# Machine-learning estimates for materials that may not exist (not simulated directly)

ML-r2SCAN meta-GGA run on a-SiO2/a-HfO2 interface with Bi–Mo oxide interlayer (cation ratio 50:50) (remark: a learned potential made the glass; this method failed a lab check; the HfO2 is largely crystalline) finished: ΔVT = -0.49 V
ML-r2SCAN meta-GGA run on a-SiO2/a-HfO2 (Sn oxide layer) (remark: a learned potential made the glass; this method failed a lab check; the HfO2 is largely crystalline) finished: ΔVT = -0.02 V
ML-r2SCAN meta-GGA run on (La,Nb)Ox-inserted amorphous SiO2/HfO2 at a cation dose of 3.6×10¹⁴ cm⁻² (50% La, 50% Nb) (remark: a learned potential made the glass; this method failed a lab check; the HfO2 is largely crystalline) finished: ΔVT = -0.37 V
ML-r2SCAN meta-GGA run on a-SiO2/a-HfO2 interface with Ge–Tb oxide interlayer (cation ratio 75:25) (remark: a learned potential made the glass; this method failed a lab check; the HfO2 is largely crystalline) finished: ΔVT = -0.13 V
ML-r2SCAN meta-GGA run on a-SiO2/a-HfO2 interface with Ag–Zr oxide interlayer (cation ratio 75:25) (remark: a learned potential made the glass; this method failed a lab check; the HfO2 is largely crystalline) finished: ΔVT = -0.84 V
ML-r2SCAN meta-GGA run on a-SiO2/a-HfO2 interface with Nb–Cs oxide interlayer (cation ratio 75:25) (remark: a learned potential made the glass; this method failed a lab check; the HfO2 is largely crystalline) finished: ΔVT = -0.78 V
ML-r2SCAN meta-GGA run on a-SiO2/a-HfO2 interface with Ta–Yb oxide interlayer (cation ratio 75:25) (remark: a learned potential made the glass; this method failed a lab check; the HfO2 is largely crystalline) finished: ΔVT = -0.12 V
ML-r2SCAN meta-GGA run on a-SiO2/a-HfO2 interface with Zr–Ac oxide interlayer (cation ratio 75:25) (remark: a learned potential made the glass; this method failed a lab check; the HfO2 is largely crystalline) finished: ΔVT = -0.27 V
ML-r2SCAN meta-GGA run on a-SiO2/a-HfO2 interface with Ca–La oxide interlayer (cation ratio 50:50) (remark: a learned potential made the glass; this method failed a lab check; the HfO2 is largely crystalline) finished: ΔVT = -0.79 V
ML-r2SCAN meta-GGA run on amorphous SiO2/HfO2 with an oxide layer of 75% La and 25% W (remark: a learned potential made the glass; this method failed a lab check; the HfO2 is largely crystalline) finished: ΔVT = -0.50 V
ML-r2SCAN meta-GGA run on amorphous SiO2/HfO2 with an oxide layer of 75% U and 25% B (remark: a learned potential made the glass; this method failed a lab check; the HfO2 is largely crystalline) finished: ΔVT = -0.28 V
ML-r2SCAN meta-GGA run on a-SiO2/a-HfO2 interface with Nb–Y oxide interlayer (cation ratio 75:25) (remark: a learned potential made the glass; this method failed a lab check; the HfO2 is largely crystalline) finished: ΔVT = -0.18 V
ML-r2SCAN meta-GGA run on amorphous SiO2/HfO2 with an oxide layer of 75% Tl and 25% Al (remark: a learned potential made the glass; this method failed a lab check; the HfO2 is largely crystalline) finished: ΔVT = -1.03 V
ML-r2SCAN meta-GGA run on a-SiO2/a-HfO2 interface with Zr–W oxide interlayer (cation ratio 75:25) (remark: a learned potential made the glass; this method failed a lab check; the HfO2 is largely crystalline) finished: ΔVT = -0.12 V
ML-r2SCAN meta-GGA run on a-SiO2/a-HfO2 interface with Ti–Gd oxide interlayer (cation ratio 75:25) (remark: a learned potential made the glass; this method failed a lab check; the HfO2 is largely crystalline) finished: ΔVT = -0.14 V
ML-r2SCAN meta-GGA run on (Be,In)Ox-inserted amorphous SiO2/HfO2 at a cation dose of 3.6×10¹⁴ cm⁻² (50% Be, 50% In) (remark: a learned potential made the glass; this method failed a lab check; the HfO2 is largely crystalline) finished: ΔVT = -0.04 V
ML-r2SCAN meta-GGA run on a-SiO2/a-HfO2 interface with Sr–Ho oxide interlayer (cation ratio 75:25) (remark: a learned potential made the glass; this method failed a lab check; the HfO2 is largely crystalline) finished: ΔVT = -0.99 V
ML-r2SCAN meta-GGA run on a-SiO2/a-HfO2 interface with Be–Mg oxide interlayer (cation ratio 75:25) (remark: a learned potential made the glass; this method failed a lab check; the HfO2 is largely crystalline) finished: ΔVT = -0.03 V
ML-r2SCAN meta-GGA run on (Li,Sn)Ox-inserted amorphous SiO2/HfO2 at a cation dose of 3.6×10¹⁴ cm⁻² (50% Li, 50% Sn) (remark: a learned potential made the glass; this method failed a lab check; the HfO2 is largely crystalline) finished: ΔVT = -0.47 V
ML-r2SCAN meta-GGA run on amorphous SiO2/HfO2 with an oxide layer of 50% Lu and 50% Tl (remark: a learned potential made the glass; this method failed a lab check; the HfO2 is largely crystalline) finished: ΔVT = -0.74 V
ML-r2SCAN meta-GGA run on a-SiO2/a-HfO2 interface with Gd–W oxide interlayer (cation ratio 50:50) (remark: a learned potential made the glass; this method failed a lab check; the HfO2 is largely crystalline) finished: ΔVT = -0.25 V
ML-r2SCAN meta-GGA run on a-SiO2/a-HfO2 interface with Al–B oxide interlayer (cation ratio 50:50) (remark: a learned potential made the glass; this method failed a lab check; the HfO2 is largely crystalline) finished: ΔVT = 0.03 V
ML-r2SCAN meta-GGA run on a-SiO2/a-HfO2 interface with Ca–Sm oxide interlayer (cation ratio 50:50) (remark: a learned potential made the glass; this method failed a lab check; the HfO2 is largely crystalline) finished: ΔVT = -0.72 V
ML-r2SCAN meta-GGA run on a-SiO2/a-HfO2 interface with Yb–Ra oxide interlayer (cation ratio 75:25) (remark: a learned potential made the glass; this method failed a lab check; the HfO2 is largely crystalline) finished: ΔVT = -0.57 V
ML-r2SCAN meta-GGA run on amorphous SiO2/HfO2 stack with a layer of niobium oxide at a cation areal density of 3.6×10¹⁴ cm⁻² (remark: a learned potential made the glass; this method failed a lab check; the HfO2 is largely crystalline) finished: ΔVT = -0.24 V
ML-r2SCAN meta-GGA run on (Al,Ti)Ox-inserted amorphous SiO2/HfO2 at a cation dose of 3.6×10¹⁴ cm⁻² (50% Al, 50% Ti) (remark: a learned potential made the glass; this method failed a lab check; the HfO2 is largely crystalline) finished: ΔVT = 0.08 V
ML-r2SCAN meta-GGA run on amorphous SiO2/HfO2 with an oxide layer of 50% Ce and 50% Li (remark: a learned potential made the glass; this method failed a lab check; the HfO2 is largely crystalline) finished: ΔVT = -0.73 V
ML-r2SCAN meta-GGA run on (Na,Rb)Ox-inserted amorphous SiO2/HfO2 at a cation dose of 3.6×10¹⁴ cm⁻² (50% Na, 50% Rb) (remark: a learned potential made the glass; this method failed a lab check; the HfO2 is largely crystalline) finished: ΔVT = -1.93 V
ML-r2SCAN meta-GGA run on a-SiO2/a-HfO2 interface with Mo–Y oxide interlayer (cation ratio 50:50) (remark: a learned potential made the glass; this method failed a lab check; the HfO2 is largely crystalline) finished: ΔVT = -0.26 V
ML-r2SCAN meta-GGA run on a-SiO2/a-HfO2 interface with Ag–Nb oxide interlayer (cation ratio 50:50) (remark: a learned potential made the glass; this method failed a lab check; the HfO2 is largely crystalline) finished: ΔVT = -0.64 V
ML-r2SCAN meta-GGA run on amorphous SiO2/HfO2 with an oxide layer of 75% Ho and 25% W (remark: a learned potential made the glass; this method failed a lab check; the HfO2 is largely crystalline) finished: ΔVT = -0.23 V
ML-r2SCAN meta-GGA run on a-SiO2/a-HfO2 interface with Ba–Li oxide interlayer (cation ratio 75:25) (remark: a learned potential made the glass; this method failed a lab check; the HfO2 is largely crystalline) finished: ΔVT = -1.30 V